Hf2ZrIr2In3 (Amm2) by ML-r²SCAN → free-carrier plasma frequency 3.31 eV
Zr₃Au₂In (P4/mmm) by ML-r²SCAN → free-carrier plasma frequency 4.60 eV
LaMg₁₄Al (Amm2) by ML-r²SCAN → free-carrier plasma frequency 3.78 eV
Sc₈Ga₇Pt₇AuO (P6̄m2) by ML-r2SCAN, from the Fermi surface → average plasma frequency 3.10 eV